Neural-network predictions (not simulated directly).

Crystal  Symmetry  System  Method  Remark  Result
Mg2MnTaO6  #1  -  ML-HSE06  -  high-frequency dielectric constant 4.3
ZnBaSnO(PO4)2  P1  -  ML-r2SCAN+U  -  conduction-band effective mass 0.5 m_e
melt-quenched amorphous Ge35Sb19Te46  -  -  ML-r2SCAN with HSE06's shift  a learned potential made the glass; this method failed a lab check  estimated Tauc bandgap E_g 0.4 eV
Cs8In4Pd3Br24  #4  -  ML-r2SCAN+rVV10  -  conduction-band effective mass 4 m_e
Co2Hf2NbN5  #1  -  ML-GW (G₀W₀@HSE06)  -  estimated band gap 0.6 eV
bilayer Pd2AsTe2  -  -  ML-r2SCAN+rVV10  this method failed a lab check  energy per unit area required to separate the layers 0.52 J/m²
K2MgH4(001) with a K2Se3(010) overlayer  -  -  ML-r2SCAN+rVV10 with HSE06 band edges  -  E_v(K2Se3) - E_v(K2MgH4) 0.3 eV
film of NiRu on HfSiO4  -  -  ML-r²SCAN  a learned potential made the glass  work of adhesion W_ad for rigid separation 1.0 J/m²
Sr2SiSe4  Ibam  neutral Se vacancy, Se-rich  ML-r2SCAN+rVV10  -  defect formation enthalpy ΔH_f 2.5 eV
Eu3Dy2Si3  P4/mmm  -  ML-r²SCAN  -  plasma frequency 1.2 eV
Ag3Sn(001) with a V2C(111) overlayer  -  -  ML-r2SCAN+rVV10  this method failed a lab check  work per unit area to separate the interface into two free surfaces 2.8 J/m²
Ca3SbN  P63/mmc  Ca and Sb on each other's sites, charge: 0  ML-r2SCAN+rVV10  -  energy cost of swapping two nearby atoms 7.8 eV
FrTi2Cl7  P21/m  -  ML-r2SCAN+U+rVV10  without LO-TO splitting  highest phonon wavenumber at q = 0 (without LO–TO splitting) 381 cm^-1
NiCl2·4H2O  #14  -  ML-r2SCAN+U+rVV10  -  formation energy per atom -1.1 eV atom⁻¹
Rb2CdO2  C2/c  neutral O vacancy, O-rich  ML-r²SCAN  -  defect formation enthalpy ΔH_f 3.1 eV
InAl3O6  #155  H interstitial  an ML model of the study of a defect (r2SCAN, against HSE06's band edges)  further charges may be stable  energy of formation of the defect with the Fermi energy at the gap centre, in the growth limit that favours it 0.9 eV